VS$_{2}$–ML WS$_{2}$ interface
functional: ML-r2SCAN+rVV10 with HSE06 band edges
remark: this method failed a lab check
n-type Schottky barrier: 1.66 eV

monolayer ZrS3 on Ti(10-11)
functional: ML-r2SCAN+rVV10 with HSE06 band edges
remark: this method failed a lab check
n-type Schottky barrier: -0.04 eV

PdTe$_{2}$–ML ZrS$_{2}$ interface
functional: ML-r2SCAN+rVV10 with HSE06 band edges
remark: this method failed a lab check
n-type Schottky barrier: 0.30 eV

Ir(110)–ML ZrS$_{2}$ interface
functional: ML-r2SCAN+rVV10 with HSE06 band edges
remark: this method failed a lab check
n-type Schottky barrier: 0.69 eV